Learned estimates of DFT results (not first-principles results):

Formula; Space group; Theory; Result
CdF₄Ni; I4₁/a; ML-r2SCAN shifted to the HSE06 gap; optical anisotropy Δn (589 nm) 0.0068
KSc7B6AuO3; Cmmm; ML-DFT-r2SCAN; Im ε_inter at ħω = 5 eV 5.25
OSi₂; Cmcm; ML-DFT-r2SCAN; reflectance (λ = 450 nm) 29.5 %
BCo₂In; Imm2; ML-DFT-r2SCAN; C_abs/V of a small sphere in water (400–700 nm) 14.4 μm²/μm³
Sr2CuZnAl6; P4mm; ML-DFT-r2SCAN; B/G 1.41
Nb₂Se; C2/m; ML-DFT-r2SCAN; single-crystal elastic constant C13 80 GPa
CuGaTa₂; P6₃/mmc; ML-DFT-r2SCAN; crystallographic density D_x 13.1 g cm⁻³
Ac₂PtSe; R3̄m; ML-r2SCAN+rVV10; cohesive energy 5.83 eV/atom